trigonal CsAu₃S₂ in P3̄m1, No. 164, (0001) facet | ML-r2SCAN+rVV10 | γ_surf: 0.28 J m-2